Surrogate-model predictions

{"compound": "monoclinic HfO2", "system": "complex of O on the Hf site and interstitial Li", "method": "estimated HSE06", "binding energy associated with O_Hf(-1) + Li_i(+1) → O_Hf–Li_i(0) [eV]": 1.54}